Surrogate-model predictions

ML-predicted r2SCAN+rVV10 gives TmMg (100) deposited on LaGa2 (0001) a work of separation of 2.84 J/m².
ML-predicted r2SCAN+rVV10 gives TbZn (110) deposited on Hf5Te4 (110) a work of separation of 1.59 J/m².
ML-predicted r2SCAN+rVV10 gives Pnma ZrPtGe(001) on Pm-3m BaSnO3(100) (remark: this method failed a lab check: work of separation) a work of separation of 2.15 J/m².
ML-predicted r2SCAN+rVV10 predicts that AlInP2 (100) [zincblende (110)] deposited on Ga2AsP (112) [zincblende (110)] has a work of separation of 2.07 J/m².
ML-predicted r2SCAN+rVV10 gives Fm-3m PrH2(110) on Ia-3 Dy2O3(110) (remark: this method failed a lab check: work of separation) a work of separation of 1.85 J/m².
ML-predicted r2SCAN+rVV10 gives Mo2B (001) deposited on MgAs4 (100) (remark: this method failed a lab check: work of separation) a work of separation of 2.94 J/m².
ML-predicted r2SCAN+rVV10 gives LaCd (110) deposited on Ni3S2 (10-11) a work of separation of 2.15 J/m².
ML-predicted r2SCAN+rVV10 predicts that Cd (0001) deposited on VB (111) has a work of separation of 1.89 J/m².